Calculated results with some random noise added

approximate HSE06 predicts that the La–W complex (La_{Hf}–W_{Hf}) in monoclinic hafnium oxide has a transition level below conduction band (0/-1) of 1.77 eV.